Estimated by a model fitted to DFT

Compound, Functional, Remark, Work of separation [J/m²]
Zr (0001)/MgB-terminated aluminium diboride-structured MgB2 (10−14), ML-estimated r²SCAN+rVV10, "this method has passed no lab check, and failed one on pairs that react", 3.7
tetragonal Pt3Ge (101)/hexagonal VB2 (10-11) interface, ML-estimated r²SCAN+rVV10, -, 3.02
fcc Ag (111)/tetragonal Zr3Te (100) interface, ML-estimated r²SCAN+rVV10, -, 2.01
Mg (0001)/TiSi2 (111) (C54 type), ML-estimated r²SCAN+rVV10, "this method has passed no lab check, and failed one on pairs that react", 1.45
Cu3Au-type PaIr3 (110)/hexagonal Hf2S (10-10) interface, ML-estimated r²SCAN+rVV10, -, 3.96
tetragonal Ba3In2O6 (001)/rhombohedral KLaS2 (10-14) interface, ML-estimated r²SCAN+rVV10, -, 1.33
triclinic Nb2Se9 (001)/cubic BaZrO3 (100) interface, ML-estimated r²SCAN+rVV10, -, 0.39
P6/mmm ThIr5(11-21) on P63/mmc AlTi4N3(0001), ML-estimated r²SCAN+rVV10, -, 5.64
cubic HfRu (100)/rhombohedral NaTlO2 (10-14) interface, ML-estimated r²SCAN+rVV10, this method failed a lab check: work of separation, 4.8
tetragonal CuGaS2 (110)/SnSe (100) (Pnma) interface, ML-estimated r²SCAN+rVV10, -, 0.34
rock-salt InTe (111)/cubic C (111) interface, ML-estimated r²SCAN+rVV10, this method failed a lab check: work of separation, 2.4
hcp Lu (10-10)/orthorhombic SrRuO3 (010) interface, ML-estimated r²SCAN+rVV10, -, 5.59
Fd-3m ZnGa2O4(111) on R-3m RbDyO2(0001), ML-estimated r²SCAN+rVV10, -, 1.38
tetragonal Ta4N5 (001)/bcc Nb (110) interface, ML-estimated r²SCAN+rVV10, -, 3.87
hexagonal Mg (0001)/tetragonal TlAlF4 (001) interface, ML-estimated r²SCAN+rVV10, this method failed a lab check: work of separation, 0.14
pyrite-type CuS2 (110)/vacancy-ordered double perovskite Cs2ZrCl6 (110) interface, ML-estimated r²SCAN+rVV10, this method failed a lab check: work of separation, 0.19
P-6m2 LiPd(0001) on Fd-3m MgCu2(110), ML-estimated r²SCAN+rVV10, -, 2.9
P63/mmc Pr(0001) on I-42d CuInSe2(101), ML-estimated r²SCAN+rVV10, this method failed a lab check: work of separation, 2.25
P4/nmm NaMgAs(101) on F-43m CdSe(100), ML-estimated r²SCAN+rVV10, -, 0.87
tetragonal Sn (100)/CsCl-type TmTl (100) interface, ML-estimated r²SCAN+rVV10, -, 2.27
tetragonal Sn (110)/tetragonal NbP (101) interface, ML-estimated r²SCAN+rVV10, -, 1.94
rock-salt InTe (100)/tetragonal MgF2 (110) interface, ML-estimated r²SCAN+rVV10, this method failed a lab check: work of separation, 0.4
Pd (001)/HfO2 (101) (tetragonal zirconia type), ML-estimated r²SCAN+rVV10, this method failed a lab check: a work of adhesion's change between two substrates, 1.36
tetragonal BaSrTi2O6 (100) [perovskite (110)]/cubic Mg2Ge (110) interface, ML-estimated r²SCAN+rVV10, -, 1.68